Calculated results with some random noise added

approximate DFT-HSE06 gives the Li_Ga–Ti_Ga center in β-gallium oxide a pairing energy (positive if bound) for Li_Ga′′ + Ti_Ga• ⇌ (Li_Ga–Ti_Ga)′ of 1.21 eV.